Machine-learning estimates, not calculations

Compound  Space group  Case  Method  Remark  Result
silicon  -  nearest-neighbour pair of interstitial N and an interstitial Li atom  ML-HSE06  -  binding energy (positive if they attract) (Fermi level at the conduction band's bottom) 1.37 eV
4H-SiC  P63mc  Ga_Si-In_Si complex  ML-HSE06  shallow levels aren't counted  thermodynamic -1/-2 level above the valence band 1 eV
MgO  Fm-3m  N at a site normally held by O and Ge on the Mg sublattice side by side  surrogate HSE06  shallow levels aren't counted  (+1/-1) level measured from the valence band maximum 5.03 eV
zinc-blende CdTe  -  Zr_i(+2)  ML-estimated r2SCAN  -  migration barrier 1.24 eV